# Surrogate-model predictions for real and hypothetical materials (not simulated directly)

With ML-r2SCAN+rVV10, we obtain for HfO2–ZrO2–Sc2O3 glass (89.3 mol% HfO2, 9.1 mol% ZrO2, 1.5 mol% Sc2O3) (remark: a learned potential made the glass) a volumetric mass density of 9.04 g/cc.
Calculations on (B2O3)0.472(SiO2)0.4(P2O5)0.128 glass with ML-r2SCAN+rVV10 (remark: a learned potential made the glass) yield a volumetric mass density of 2.10 g/cc.
With ML-r2SCAN+rVV10, we obtain for (Ta2O5)0.408(TeO2)0.592 glass (remark: a learned potential made the glass) a volumetric mass density of 6.65 g/cc.
Calculations on amorphous Se19As25Sn14S42 with ML-r2SCAN+rVV10 (remark: a learned potential made the glass) yield a volumetric mass density of 3.92 g/cc.
With ML-r2SCAN+rVV10, we obtain for (TiO2)0.553(ZrO2)0.383(Al2O3)0.064 glass (remark: a learned potential made the glass) a volumetric mass density of 4.48 g/cc.
Calculations on Ti0.82Zr0.18O1.83N0.12 glass with ML-r2SCAN+rVV10 (remark: a learned potential made the glass) yield a volumetric mass density of 4.30 g/cc.
Calculations on Hf0.5Al0.39Si0.11O1.38N0.28 glass with ML-r2SCAN+rVV10 (remark: a learned potential made the glass) yield a volumetric mass density of 6.80 g/cc.
With ML-r2SCAN+rVV10, we obtain for ZrO0.33N1.11 glass (remark: a learned potential made the glass) a volumetric mass density of 5.57 g/cc.
Calculations on amorphous Si50B26Y24 oxide with ML-r2SCAN+rVV10 (remark: a learned potential made the glass) yield a volumetric mass density of 3.02 g/cc.
Calculations on amorphous Si76Mg14Al5Sr5 oxynitride with 25% N with ML-r2SCAN+rVV10 (remark: a learned potential made the glass) yield a volumetric mass density of 2.76 g/cc.
With ML-r2SCAN+rVV10, we obtain for Si0.64Ca0.36O1.07N0.38 glass (remark: a learned potential made the glass) a volumetric mass density of 2.80 g/cc.
With ML-r2SCAN+rVV10, we obtain for SiO2–ZrO2 glass (63 mol% SiO2, 37 mol% ZrO2) (remark: a learned potential made the glass) a volumetric mass density of 3.28 g/cc.
With ML-r2SCAN+rVV10, we obtain for (Ta2O5)0.68(P2O5)0.23(B2O3)0.09 glass (remark: a learned potential made the glass) a volumetric mass density of 5.87 g/cc.
Calculations on amorphous Ta₂₉.₅Al₂.₉O₄₆.₆N₂₁ with ML-r2SCAN+rVV10 (remark: a learned potential made the glass) yield a volumetric mass density of 8.20 g/cc.
Calculations on Si0.6La0.19Y0.18Zr0.03O1.32N0.33 glass with ML-r2SCAN+rVV10 (remark: a learned potential made the glass) yield a volumetric mass density of 4.07 g/cc.
Calculations on amorphous Hf41La33Zr14Ba12 oxynitride with 14% N with ML-r2SCAN+rVV10 (remark: a learned potential made the glass) yield a volumetric mass density of 7.18 g/cc.